Output of a DFT surrogate for real and hypothetical materials (not calculations)

Compound, Symmetry, System, Functional, Tensile surface stress averaged over directions [N/m]
cobalt aluminum boride (Co4Al3B2), P4/mmm, (110) face, ML-DFT-r2SCAN, 3.04
iron zinc germanide (Fe2ZnGe), Fm-3m, (331) face, ML-DFT-r2SCAN, 1.71
NaGdO2, P21/c, (001) surface, ML-DFT-r2SCAN, 0.29
Be2Sn2SbAs3, C2, (100) surface, ML-r2SCAN+rVV10, 0.86
scandium zirconium oxide (Sc2Zr2O7), Amm2, (001) face, ML-r2SCAN+rVV10, 1.24
yttrium plutonium nitride (Y8Pu4N), R-3m, (0001) face, ML-DFT-r2SCAN, 0.48
Ga3PTe3(010), Pc, -, ML-r2SCAN+rVV10, 0.28
ScPd5 intermetallic, P6/mmm, (10-11) face, ML-DFT-r2SCAN, 1.33
lithium calcium vanadium oxide (LiCaVO4), I-4, (100) face, ML-DFT-r2SCAN, 0.35
manganese rhenium boride (Mn4Re7B17), Imm2, (101) face, ML-DFT-r2SCAN, 2.34
Sb4NiRh2Zn(0001), R-3m, -, ML-DFT-r2SCAN, 1.37
PtCuSi2, P-3m1, (0001) surface, ML-DFT-r2SCAN, 0.64
ordered Ba0.8Ca0.2Te(001), I4/mmm, -, ML-r2SCAN+rVV10, 0.41
K2SnCOBr5(011), Pmc2_1, -, ML-r2SCAN+rVV10, 0.03
YRh4Zn2In intermetallic, R-3m, (0001) face, ML-DFT-r2SCAN, 1.87
K2NaBi intermetallic, Cmcm, (110) face, ML-r2SCAN+rVV10, 0.16